Estimates, from a fitted model

# ML-estimated electron work function [eV]
Ti5Si4Ge is 4.1
B4S is 5.4
Eu2Rh is 2.6
CoNi5Sm2 is 3.4
La0.2Ca0.8B6 is 2.6
P2Y is 4.0
Bi3HgKS2Te4 is 4.6
I2STe2 is 4.9
SrGa10Rh6 is 4.3
Al6Co21Sb2 is 4.5
Ti4.968Ge2.872Al0.112Fe0.048 is 4.0
TbO12 (space group Fm-3m) is 5.8
Co2Cu is 4.7
La0.51Ba0.49B6 is 2.6
HfTe4.3S0.7 is 4.8
La0.61Ca0.39B6 is 2.7
Zr0.9Hf0.1 is 3.8
Na0.08Sr0.05Ba0.96O2 is 3.9
BaCuScSe is 2.7
Ir0.67Se0.05S1.95 is 5.3
CsNdPbSe3 is 3.8
Bi2CoTe4 is 4.8
TlBi0.39Sb0.61Te2 is 4.8
BaCu2GeTe4 is 4.8